Machine-learned estimates follow: all values approximate what the named method would give, and none is a calculation or measurement. Some random noise has been added.

Result for B on a host lattice site at the boundary between SiGe(001) and a film of CoSi (remark: an idealized interface), ML-estimated r2SCAN level, segregation energy (best interface site versus semiconductor bulk, negative values favour pile-up): about -0.3 eV.
Question: For an interface holding Mn at 4.5 atoms per nm² between In(101) and HfN(001) (rock salt structure) (remark: not checked against measurements), what is the work of separation (relaxed, with the impurity staying on whichever surface gives the lower energy) in ML-estimated r2SCAN? Answer: 2.0 J/m2.
Method: ML-estimated HSE06; property: defect-pair binding energy (all species neutral, positive for attraction); structure: substitutional Re on the Ga site directly beside interstitial Ag in GaSb (F-43m); value: 0.95 eV.
Turning to the complex formed when one Hf atom in an interstitial position joins the Al3V cluster in silicon, the ML-estimated HSE06 interstitial detachment energy (cost of moving the added interstitial far from the cluster, all species neutral) amounts to 2.0 eV.
Note that the ML-estimated HSE06 binding energy (cost of moving the two defects far apart, all species neutral) for the nearest-neighbour pair of a single Mo interstitial and interstitial Pt in La2O3 is 1.1 eV.
For the segregation energy (final minus initial energy as the dopant leaves the semiconductor interior for the best interface site) of Te on a host lattice site at the interface of Ge(001) with an overlayer of Ti (remark: an idealized interface), ML-estimated r2SCAN yields -3.0 eV.
Note on Se substituting for O in the first coordination shell of As occupying one O site in rutile GeO2: binding energy (separated minus paired, all defects neutral) with ML-estimated HSE06 is about 0.80 eV.
In this work, the pair binding energy for one Ca atom in place of a host Zr atom and a single Fe interstitial side by side in monoclinic ZrO2 (remark: all defects neutral) at the ML-estimated HSE06 level is about 5.9 eV.
Question: For a pair of adjacent defects in WSe2 (P63/mmc) comprising substitutional Sb on the Se site and the Ni_i defect, what is the binding energy (neutral pair relative to its separate neutral parts, positive if bound) in ML-estimated HSE06? Answer: about 1.3 eV.
Using ML-estimated HSE06, we find that the defect binding energy (pair and separate parts all uncharged, positive means bound) for the nearest-neighbour pair of H at an interstitial site and a single Na atom replacing Hf in polar orthorhombic HfO2 is 5.28 eV.
Note on a defect pair in SiGe, ordered as zinc blende (the real alloy is random) with one Mn atom in an interstitial position next to Ag occupying one Si site: defect binding energy (pair and separate parts all uncharged, positive means bound) with ML-estimated HSE06 is 1.9 eV.
Based on ML-estimated r2SCAN, the relaxed work of separation (cost per unit area of detaching the film, with the impurity on the more favourable face) for a layer of TiN(001) on a substrate of fluorite-type CaF2(110) with 1/4 ML of O sandwiched between them (remark: not checked against measurements) is estimated at 0.7 J/m2.
Here the separation energy per unit area (after relaxation, impurity kept on the side that minimizes the energy) for CuAu(101) on Si-ended X1 oxyorthosilicate-type La2SiO5(010) with Cl at 4.8 atoms per nm² between them (remark: not checked against measurements) is given by ML-estimated r2SCAN as 0.2 J/m2.
